Machine-learning estimates, not calculations

We ran surrogate r2SCAN+rVV10 on a film of tetragonal Cu$_2$ZnSnSe$_4$(001) on tetragonal Cu$_2$ZnGeSe$_4$(001) and found that its W$_{sep}$ is 0.98 J/m2.

When a film of hexagonal NbSi$_2$(10-11) on cubic Fe(110) is calculated with surrogate r2SCAN+rVV10, the W$_{sep}$ is 4.21 J/m2.

When a film of cubic AlP(100) on hexagonal YCuO$_2$(10-10) is calculated with surrogate r2SCAN+rVV10, the W$_{sep}$ is 1.36 J/m2.

We ran surrogate r2SCAN+rVV10 on Cd(0001) in contact with YVO$_4$(100) (remark: this method failed a lab check: a work of adhesion's change between two substrates) and found that its W$_{sep}$ is 0.44 J/m2.

When a film of orthorhombic PtGe$_2$(010) on trigonal CaMg$_2$As$_2$(10-11) is calculated with surrogate r2SCAN+rVV10 (remark: this method failed a lab check: work of separation), the W$_{sep}$ is 0.91 J/m2.

We ran surrogate r2SCAN+rVV10 on a film of normal spinel MgIn$_2$S$_4$(100) on defect chalcopyrite ZnAl$_2$Se$_4$(100) and found that its W$_{sep}$ is 0.2 J/m2.

We ran surrogate r2SCAN+rVV10 on a film of orthorhombic YSi(001) on tetragonal Rb$_2$HgO$_2$(001) (remark: this method failed a lab check: work of separation) and found that its W$_{sep}$ is 1.13 J/m2.

We ran surrogate r2SCAN+rVV10 on P63/mmc AuSn(10-11) on C2/c Ta2O5(111) (remark: this method failed a lab check: work of separation) and found that its W$_{sep}$ is 0.72 J/m2.

When a film of hexagonal AlB$_2$(0001) on SiC(110) (F-43m) is calculated with surrogate r2SCAN+rVV10 (remark: this method failed a lab check: work of separation), the W$_{sep}$ is 2.91 J/m2.

We ran surrogate r2SCAN+rVV10 on a film of cubic LuS(100) on tetragonal Ba$_3$TiS$_5$(001) (remark: this method failed a lab check: work of separation) and found that its W$_{sep}$ is 0.73 J/m2.

When a film of antifluorite Ir$_2$P(111) on InSe(0001) (P6$_3$/mmc) is calculated with surrogate r2SCAN+rVV10 (remark: this method failed a lab check: work of separation), the W$_{sep}$ is 1.25 J/m2.

We ran surrogate r2SCAN+rVV10 on Ir(001) in contact with SrF$_2$(110) (remark: this method failed a lab check: a work of adhesion's change between two substrates) and found that its W$_{sep}$ is 0.58 J/m2.

When a film of monoclinic Hf$_2$Te(001) on tetragonal Ir$_3$Si(001) is calculated with surrogate r2SCAN+rVV10, the W$_{sep}$ is 2.92 J/m2.

When a film of hexagonal Ti(0001) on trigonal CaZn$_2$As$_2$(10-11) is calculated with surrogate r2SCAN+rVV10 (remark: this method failed a lab check: work of separation), the W$_{sep}$ is 2.02 J/m2.

We ran surrogate r2SCAN+rVV10 on a film of rock-salt NiO(100) on orthorhombic Rh$_2$S$_3$(010) and found that its W$_{sep}$ is 1.02 J/m2.

We ran surrogate r2SCAN+rVV10 on Pm-3m VRh3(110) on R-3m Sb2Te3(0001) (remark: this method failed a lab check: work of separation) and found that its W$_{sep}$ is 2.18 J/m2.